Calculated results with some random noise added

According to approximate HSE06, a single O atom replacing F adjacent to an empty Ca lattice site in fluorite CaF2 (remark: the host may rearrange around O_F–v_Ca(-1); O_F–v_Ca can rearrange into a lower defect; the host may rearrange around v_Ca(0)) has a neutral binding energy of 1.28 eV.

At the approximate HSE06 level, the S_O-Zr_Hf pair in monoclinic HfO2 in P21/c shows a binding energy of the pair in charge state -1 of 0.27 eV.